Machine-learning estimates, not calculations

{"compound": "2H-MoS2", "system": "O-Sn pair (O_S–Sn_Mo)", "method": "ML-estimated HSE", "association energy (neutral defects, > 0 is attractive) [eV]": 0.25}
{"compound": "β-Ga2O3", "space_group": "C2/m", "system": "Zr-Cl pair (Zr_Ga–Cl_i)", "method": "surrogate HSE", "association energy (Zr_Ga (q = +1) + Cl_i (q = 0) ⇌ (Zr_Ga-Cl_i) (q = +1), > 0 is attractive) [eV]": 0.29}
{"compound": "corundum (Al2O3)", "system": "Sc-O pair (Sc_Al–O_i)", "method": "ML-estimated HSE", "association energy (Fermi level at the conduction band minimum, > 0 is attractive) [eV]": 0.68}
{"compound": "3C-SiC", "space_group": "F-43m", "system": "B-Ge pair (B_C–Ge_Si)", "method": "estimated HSE", "association energy (B_C (q = 0) + Ge_Si (q = 0) ⇌ (B_C-Ge_Si) (q = 0), > 0 is attractive) [eV]": 0.2}